Machine-learning estimates, not calculations

* cubic ScPt(111)/cubic lithium oxide (111): ML-r²SCAN+rVV10 (remark: this method failed a lab check: work of separation) separation work 1.14 J m⁻²
* hexagonal CoSn(10-10)/tetragonal potassium tetrachloropalladate(II) (111): ML-r²SCAN+rVV10 (remark: this method failed a lab check: work of separation) separation work 1.12 J m⁻²
* hexagonal LaCu2(10-11)/monoclinic Sr2Ru3O10(100): ML-r²SCAN+rVV10 separation work 3.15 J m⁻²
* cubic scandium dodecaboride (110)/cubic silver(110): ML-r²SCAN+rVV10 separation work 2.46 J m⁻²
* cubic iron rhodium (100)/hexagonal Ti2AlN(0001): ML-r²SCAN+rVV10 separation work 4.35 J m⁻²
* trigonal ThCu2P2(10-11)/tetragonal silver indium telluride (110): ML-r²SCAN+rVV10 separation work 0.65 J m⁻²
* Pm-3m TbHg(111) on Pm-3m CoGa(111): ML-r²SCAN+rVV10 separation work 3.33 J m⁻²
* hexagonal SrPd5(10-10)/hexagonal thallium(10-11): ML-r²SCAN+rVV10 separation work 2.68 J m⁻²
* I4/mcm Mo5Si3(110) on P213 OsSi(110): ML-r²SCAN+rVV10 (remark: this method failed a lab check: work of separation) separation work 5.05 J m⁻²
* copper(001)/potassium bromide (001) stack: ML-r²SCAN+rVV10 (remark: this method failed a lab check: a work of adhesion's change between two substrates) ideal work of separation (W_sep) 0.44 J m⁻²
* cubic Mo3Ge(111)/cubic palladium(111): ML-r²SCAN+rVV10 separation work 4.64 J m⁻²
* monoclinic Nb2Se(001)/cubic rhodium(110): ML-r²SCAN+rVV10 separation work 2.69 J m⁻²
* Pm-3m YbPd(110) on Fddd Ag2SO4(111): ML-r²SCAN+rVV10 (remark: this method failed a lab check: work of separation) separation work 2.47 J m⁻²
* P4/mbm KAlF4(001) on Pna21 LiB3O5(100): ML-r²SCAN+rVV10 separation work 0.35 J m⁻²
* monoclinic arsenic trisulfide (010)/rhombohedral RbLaS2(0001): ML-r²SCAN+rVV10 separation work 0.26 J m⁻²
* cubic MgAg(100)/trigonal platinum diselenide (0001): ML-r²SCAN+rVV10 separation work 1.27 J m⁻²